Surrogate-model predictions

estimated HSE06 predicts that Si occupying one Zr site adjacent to a single Re atom replacing Zr in monoclinic ZrO2 (remark: shallow levels aren't counted) has an energy of the +2/+1 transition above the valence band top of 3.03 eV. ML-HSE06 gives the Zr_Hf-Fe_i pair in polar orthorhombic HfO2 (remark: shallow levels aren't counted) a +1/0 level relative to the VBM of 3.6 eV. surrogate HSE06 gives a N atom occupying an O site beside Ga on the Al site in α-Al2O3 (remark: shallow levels aren't counted) a transition level for +4/+3 relative to the VBM of 0.11 eV. ML-HSE06 gives substitutional B on the Al site and the Cl_N substitutional defect on neighbouring sites in wurtzite AlN (remark: shallow levels aren't counted) a transition level above valence band (0/-1) of 5.58 eV. estimated HSE06 gives a complex of Be occupying one Si site and substitutional Be on the Si site at nearest-neighbour separation in α-quartz SiO2 (remark: shallow levels aren't counted) an energy of the -1/-2 transition above the valence band top of 3.42 eV. surrogate HSE06 predicts that substitutional C on the Si sublattice paired with In on the C site in 4H-SiC (P63mc) (remark: shallow levels aren't counted) has a transition level above valence band (0/-1) of 1.9 eV. ML-estimated HSE06 predicts that the nearest-neighbour configuration of the Zn vacancy and Se occupying one Zn site in zinc-blende ZnSe (F-43m) (remark: shallow levels aren't counted) has a transition level above valence band (0/-1) of 0.52 eV. ML-predicted HSE06 predicts that B replacing a Si atom paired with Te substituting for N in β-Si3N4 (remark: shallow levels aren't counted) has a (+1/0) level measured from the valence band maximum of 1.15 eV. estimated HSE06 gives Li on the Zn sublattice paired with As occupying one O site at nearest-neighbour distance in wurtzite ZnO (remark: shallow levels aren't counted) a +1/0 charge-state transition energy above the VBM of 1.05 eV. estimated HSE06 gives a vacant Hf site and W on the Hf sublattice side by side in Hf0.5Zr0.5O2 in hafnia's polar orthorhombic form, with Hf and Zr in alternate (001) planes (remark: shallow levels aren't counted) a transition level above valence band (+2/+1) of 1.04 eV. estimated HSE06 gives the first-neighbour pair formed by a single Sc atom replacing W and an extra H atom between lattice sites in tungstenite (WS2) (P63/mmc) (remark: shallow levels aren't counted) a thermodynamic charge transition level (0/-1) from the valence band of 0.17 eV. ML-predicted HSE06 gives Al in place of one Ga atom paired with a Na atom occupying a Ga site in wurtzite GaN (remark: shallow levels aren't counted) a transition level above valence band (0/-1) of 0.59 eV. ML-estimated HSE06 gives a missing Ga atom next to an extra, interstitial F atom in zinc-blende GaAs (remark: shallow levels aren't counted) a transition level above valence band (+1/0) of 0.02 eV. ML-HSE06 predicts that Be on Si's site next to N on O's site in Si2N2O (Cmc21) (remark: shallow levels aren't counted) has a transition level above valence band (+1/0) of 1.19 eV. ML-predicted HSE06 gives the C_Zr-Li_i complex in ZrSiO4 (I41/amd) (remark: shallow levels aren't counted) a transition level above valence band (+2/+1) of 0.42 eV. ML-HSE06 gives a complex of As substituting for C and a Ni atom at an interstitial site in C (Fd-3m) (remark: shallow levels aren't counted) a thermodynamic charge transition level (+2/+1) from the valence band of 0.82 eV. ML-predicted HSE06 predicts that S on O's site next to interstitial H in rutile GeO2 (remark: shallow levels aren't counted) has a ε(+3/+1) above the valence band maximum of 0.52 eV. ML-predicted HSE06 predicts that a lanthanum atom occupying an indium site paired with a zinc atom occupying a gallium site in crystalline InGaZnO4, with Ga and Zn ordered in rows (remark: shallow levels aren't counted) has a +1/0 thermodynamic level (from VBM) of 0.22 eV. surrogate HSE06 predicts that Cd on Sn's site next to In on Sn's site in rutile SnO2 (P42/mnm) (remark: shallow levels aren't counted) has a -2/-3 ionization level above the VBM of 1.89 eV.